Machine-learning estimates, not calculations

formula  symmetry  system  method  remark  result
AlN  P63mc  Mg migration by the interstitial mechanism, wurtzite, charge 0  estimated r²SCAN  -  migration barrier 1.26 eV
wurtzite gallium(III) nitride  -  zinc–barium defect pair (Zn_Ga–Ba_Ga)  surrogate HSE06  -  pair binding energy (> 0 is attractive) for Ba_Ga^{+} + Zn_Ga^{-} → (Ba_Ga-Zn_Ga)^{0} 0.86 eV
o-hafnia  Pca2_1  beryllium–magnesium defect pair (Be_i–Mg_Hf)  ML-estimated HSE06  -  pair binding energy (> 0 is attractive) for Mg_Hf^{2-} + Be_i^{0} → (Mg_Hf-Be_i)^{2-} 0.38 eV
quartz (silicon dioxide)  P3_221  vacancy–lutetium defect pair (v_Si–Lu_Si)  ML-predicted HSE06  shallow levels aren't counted  charge-state transition level (2-/3-) referenced to the VBM 6.21 eV
alpha-Al2O3  R-3c  Ba on Al's site next to Fe on Al's site  ML-predicted HSE06  shallow levels aren't counted  charge-state transition level (+/0) referenced to the VBM 1.14 eV
monoclinic zirconium dioxide  -  beryllium–scandium defect pair (Be_i–Sc_Zr)  ML-estimated HSE06  -  pair binding energy (> 0 is attractive) for Sc_Zr^{-} + Be_i^{2+} → (Sc_Zr-Be_i)^{+} 0.77 eV
rutile stannic oxide  P4_2/mnm  vacancy–titanium defect pair (v_Sn–Ti_Sn)  estimated HSE06  -  pair binding energy (> 0 is attractive) for Ti_Sn^{+} + v_Sn^{0} → (Ti_Sn-v_Sn)^{+} 1.62 eV
monoclinic gallium(III) oxide  -  sulfur–potassium defect pair (S_O–K_Ga)  ML-estimated HSE06  -  pair binding energy (> 0 is attractive) for K_Ga^{-} + S_O^{4+} → (K_Ga-S_O)^{3+} 3.77 eV